Wherever a method is named below, the value is a machine-learned estimate of what it would give, not a calculation or measurement. Some random noise has been added.

Going by ML-predicted r2SCAN+rVV10, the relaxed adhesion energy (work per area to split the interface, minimized over which surface keeps the impurity) for an interface holding 3/4 ML of N between Pb(111) and rhombohedral trifluoride-type AlF3(01-12) (remark: this method failed a lab check: a work of adhesion's change between two substrates) should be about 0.25 J/m2.
System: a film of Ru(0001) on spinel-type MgGa2O4(001) with 1.3e15 atoms/cm² of H at the interface (remark: not checked against measurements); functional: ML-predicted r2SCAN; work of separation: 0.16 J/m2.
We consider Y(0001) on anti-CdI2-type Ta2C(01-11) with 12.9 atoms/nm² of Si trapped beneath the film (remark: this method has passed no lab check, and failed one on pairs that react), for which the ML-predicted r2SCAN+rVV10 impurity-modified work of separation is 3.5 J/m².
In ML-predicted r2SCAN+rVV10, the work of separation associated with Pb(111) in contact with Hf-ended aluminium diboride-type HfB2(0001) across an interface containing 6.5 atoms/nm² of Ti (remark: this method has passed no lab check, and failed one on pairs that react) is about 2.8 J/m2.
